Surrogate-model predictions

[ML-r2SCAN+rVV10] P3̄m1 TiSe₂(0001)/Pm3̄m NbO(100) interface: work of separation = 1.94 J/m²